formula & functional & remark & mean coordination number \\
\hline
amorphous Co59N41 & ML-r2SCAN & a learned potential made the glass & 8 \\
amorphous Co72Mg17Ti11 & ML-r2SCAN & a learned potential made the glass & 12 \\
a-Ti$_{31}$Si$_{49}$Zr$_{20}$ & ML-r2SCAN & a learned potential made the glass & 11 \\
amorphous Ni at 3.254 g/cm³ & ML-r2SCAN+rVV10 & a learned potential made the glass; the potential biases the coordination & 9 \\
a-Ga$_{43}$P$_{12}$Te$_{45}$ & ML-r2SCAN+rVV10 & a learned potential made the glass & 3 \\
amorphous Ge14Te73Ag13 & ML-r2SCAN+rVV10 & a learned potential made the glass & 3 \\
a-S$_{30}$Bi$_{35}$As$_{10}$Te$_{25}$ & ML-r2SCAN+rVV10 & a learned potential made the glass & 3 \\
a-Ge$_{28}$Te$_{57}$Se$_{15}$ & ML-r2SCAN+rVV10 & a learned potential made the glass & 3 \\